Estimated by a model fitted to DFT

* film of cubic Cu<sub>3</sub>Au (100) on trigonal Ni<sub>2</sub>In<sub>3</sub> (0001): ML-predicted r2SCAN+rVV10 work of separation (WoS) 2.52 J m⁻²
* film of hexagonal MoP (0001) on monoclinic NdSe<sub>2</sub> (10-2): ML-predicted r2SCAN+rVV10 (remark: this method failed a lab check: work of separation) work of separation (WoS) 2.7 J m⁻²
* film of L12 TmIn<sub>3</sub> (100) on orthorhombic BaI<sub>2</sub> (001): ML-predicted r2SCAN+rVV10 (remark: this method failed a lab check: work of separation) work of separation (WoS) 0.62 J m⁻²
* CuAu (101) bonded to Ti-terminated PbTiO<sub>3</sub> (100) (tetragonal perovskite type): ML-predicted r2SCAN+rVV10 (remark: this method failed a lab check: a work of adhesion's change between two substrates) interfacial cleavage energy 0.97 J m⁻²
* P63mc CdS(0001)A on Fm-3m Li2S(111): ML-predicted r2SCAN+rVV10 work of separation (WoS) 0.73 J m⁻²
* Pm-3m ThRh3(110) on I-42m V3S(110): ML-predicted r2SCAN+rVV10 work of separation (WoS) 4.07 J m⁻²
* film of cubic Nb<sub>3</sub>Sn (100) on tetragonal Ta<sub>5</sub>Ge<sub>3</sub> (110): ML-predicted r2SCAN+rVV10 work of separation (WoS) 4.01 J m⁻²
* Ccce AuSn4(010) on P-3m1 Ta2C(10-10): ML-predicted r2SCAN+rVV10 work of separation (WoS) 3.06 J m⁻²
* film of hexagonal MoC (11-20) on cubic YMg (100): ML-predicted r2SCAN+rVV10 work of separation (WoS) 3.25 J m⁻²
* film of rhombohedral NaLuS<sub>2</sub> (10-14) on cubic CsPbCl<sub>3</sub> (110): ML-predicted r2SCAN+rVV10 work of separation (WoS) 0.41 J m⁻²
* film of tetragonal WSi<sub>2</sub> (001) on cubic MgAu (110): ML-predicted r2SCAN+rVV10 work of separation (WoS) 2.42 J m⁻²
* film of body-centered cubic Ta (111) on hexagonal PtSn (10-10): ML-predicted r2SCAN+rVV10 work of separation (WoS) 3.37 J m⁻²